- Ag₂ICl (I4̄2d), I vacancy, in the growth that favours it most: ML-r2SCAN+rVV10 with HSE06 band edges (remark: further charges may be stable) formation energy with Fermi level in mid gap 1.5 eV
- LiScHf₂S₆ (P3̄1m), Li vacancy, in the growth that favours it most: ML-r2SCAN+rVV10 with HSE06 band edges (remark: further charges may be stable) formation energy with Fermi level in mid gap 0.5 eV
- LuTl2VO7 (R-3m), interstitial V, in the growth that favours it most: ML-r2SCAN with HSE06 band edges (remark: further charges may be stable) formation energy with Fermi level in mid gap 1.0 eV
- RbLaSe₂ (R3̄m), Zn at an interstitial site: an ML model of the study of a defect (r2SCAN+rVV10, against HSE06's band edges) (remark: further charges may be stable) defect's formation energy in mid-gap, under the growth that favours it 1.2 eV
- LiAl(IO₃)₄ (P1̄), Al vacancy, in the growth that favours it most: ML-r2SCAN+rVV10 with HSE06 band edges (remark: further charges may be stable) formation energy with Fermi level in mid gap 2.5 eV
- GeTe (R3m), Sr on Ge's site, in the growth that favours it most: ML-r2SCAN+rVV10 with HSE06 band edges (remark: further charges may be stable) formation energy with Fermi level in mid gap 0.9 eV
- RbMgF3 (P63/mmc), Cd on Mg's site, in the growth that favours it most: ML-r2SCAN with HSE06 band edges (remark: further charges may be stable) formation energy with Fermi level in mid gap 0.2 eV
- Rb₂Pd₃Se₄ (Fddd), Ba on the Se site, in the growth that favours it most: ML-r2SCAN+rVV10 with HSE06 band edges (remark: further charges may be stable) formation energy with Fermi level in mid gap 3.2 eV
- Ag₁₄Sn₂Se₉ (P1̄), Se vacancy, in the growth that favours it most: ML-r2SCAN+rVV10 with HSE06 band edges (remark: further charges may be stable) formation energy with Fermi level in mid gap 1.2 eV
- SrZnPF (P4/nmm), Na on the Sr site, in the growth that favours it most: ML-r2SCAN with HSE06 band edges (remark: further charges may be stable) formation energy with Fermi level in mid gap 0.2 eV
- AlF₃ (aluminum fluoride) (P6₃/m), Mg on the Al site, in the growth that favours it most: ML-r2SCAN with HSE06 band edges (remark: further charges may be stable) formation energy with Fermi level in mid gap -0.6 eV
- AlVO4 (I41/amd), V vacancy, in the growth that favours it most: ML-r2SCAN with HSE06 band edges (remark: further charges may be stable) formation energy with Fermi level in mid gap 6.6 eV
- SrAgSb (P6₃/mmc), Ca on the Ag site, in the growth that favours it most: ML-r2SCAN+rVV10 with HSE06 band edges (remark: further charges may be stable) formation energy with Fermi level in mid gap 1.6 eV
- Ag4HgGe2S7 (Cc), Zn on Hg's site, in the growth that favours it most: ML-r2SCAN with HSE06 band edges (remark: further charges may be stable) formation energy with Fermi level in mid gap 0.0 eV
- MgSc₂S₄ (magnesium scandium sulfide) (Fd3̄m), O on the S site, in the growth that favours it most: ML-r2SCAN with HSE06 band edges (remark: further charges may be stable) formation energy with Fermi level in mid gap 1.0 eV
- GeSiO4 (P3121), interstitial H: an ML model of the study of a defect (r2SCAN, against HSE06's band edges) (remark: further charges may be stable) defect's formation energy in mid-gap, under the growth that favours it 0.9 eV
- Sn₅W₈O₂₂ (P6₃/m), C on the O site, in the growth that favours it most: ML-r2SCAN with HSE06 band edges (remark: further charges may be stable) formation energy with Fermi level in mid gap 3.6 eV
- K₃(CO₃)F (R3̄c), S on the O site, in the growth that favours it most: ML-r2SCAN with HSE06 band edges (remark: further charges may be stable) formation energy with Fermi level in mid gap 1.2 eV
- Cu₂(SO₄)F₂ (C2/c), Mg on the Cu site, in the growth that favours it most: ML-r2SCAN with HSE06 band edges (remark: further charges may be stable) formation energy with Fermi level in mid gap 1.1 eV
- SrCa₂MoO₆ (P1̄), Sc at an interstitial site: an ML model of the study of a defect (r2SCAN, against HSE06's band edges) (remark: further charges may be stable) defect's formation energy in mid-gap, under the growth that favours it -0.3 eV
- Ag₂CdGeSe₂S₂ (C2), Cd vacancy, in the growth that favours it most: ML-r2SCAN+rVV10 with HSE06 band edges (remark: further charges may be stable) formation energy with Fermi level in mid gap 1.1 eV
- LiInMn₃O₈ (Amm2), In on the Mn site, in the growth that favours it most: ML-r2SCAN with HSE06 band edges (remark: further charges may be stable) formation energy with Fermi level in mid gap 2.5 eV
- Gd₂TiVBO₉ (Pna2₁), Gd on the Ti site, in the growth that favours it most: ML-r2SCAN with HSE06 band edges (remark: further charges may be stable) formation energy with Fermi level in mid gap 1.6 eV
- ZrSe3 (P21/m), Br on Se's site, in the growth that favours it most: ML-r2SCAN+rVV10 with HSE06 band edges (remark: further charges may be stable) formation energy with Fermi level in mid gap 0.6 eV